# Surrogate-model predictions for possibly hypothetical materials

tetragonal ZnGa2SiN4 in I-42m; ML-r²SCAN+rVV10; hole eff. mass 1.08 mₑ
monoclinic NiMn5O12 in C2/m; ML-r²SCAN+U; hole eff. mass 4.9 mₑ
hexagonal AlZn2CuF12 in P63/mmc; ML-r²SCAN+U; hole eff. mass 5.0 mₑ
orthorhombic Ga3PSe3 in Pmn21; ML-HSE06 with spin-orbit coupling where it matters, averaged at 300 K, over all directions; avg. mh* at the HSE06 level 0.79 mₑ
tetragonal CaPdZrF6 in P42nm; ML-DFT-r2SCAN; hole eff. mass 8.7 mₑ
triclinic Ba4Ca6Ta5GaO24 in P1; ML-DFT-r2SCAN; hole eff. mass 5.8 mₑ
triclinic Cs3Li2SnP3 in P-1; ML-r²SCAN+rVV10; hole eff. mass 2.00 mₑ
tetragonal Mg3As2H12 in I4/mmm; ML-r²SCAN+rVV10; hole eff. mass 1.42 mₑ
triclinic Co2Mn3Sn(PO4)6 in P1; ML-r²SCAN+U; hole eff. mass 4.2 mₑ
ScAlSe3 in R3; ML-r²SCAN+rVV10; hole eff. mass 0.71 mₑ
Li2CrBr4 in C2/m; ML-r²SCAN+U+rVV10; hole eff. mass 3.4 mₑ
rhombohedral Ni2PbCl6 in R-3; ML-r²SCAN+rVV10; hole eff. mass 3.6 mₑ
monoclinic CaPTe3 in P21/c; ML-r²SCAN+rVV10; hole eff. mass 1.24 mₑ
triclinic Rb5TbTl2F10 in P-1; ML-DFT-r2SCAN; hole eff. mass 4.8 mₑ
SiAs2Se5 in P-1; ML-DFT-r2SCAN; hole eff. mass 1.48 mₑ
triclinic KRbNp2H4Br16 in P-1; ML-r²SCAN+rVV10; hole eff. mass 11.4 mₑ
monoclinic Pb2Cu(PO4)2 in C2/m; ML-DFT-r2SCAN; hole eff. mass 6.5 mₑ
triclinic C15H12Cl3Ti3 in P-1; ML-r²SCAN+rVV10; hole eff. mass 11.5 mₑ
Hg3Al2O6 in C2; ML-r²SCAN+U; hole eff. mass 2.51 mₑ
monoclinic Ba2BiPaTe6 in C2/m; ML-r²SCAN+rVV10; hole eff. mass 0.87 mₑ
monoclinic MgCr(O2)(PO4) in P21; ML-r²SCAN+U; hole eff. mass 8.4 mₑ
monoclinic Lu2S2(S2) in C2/m; ML-DFT-r2SCAN; hole eff. mass 0.79 mₑ
triclinic Rb2NaPS4 in P-1; ML-r²SCAN+rVV10; hole eff. mass 3.05 mₑ
monoclinic Ge4H8NiN2O6 in C2/c; ML-r²SCAN+U+rVV10; hole eff. mass 3.7 mₑ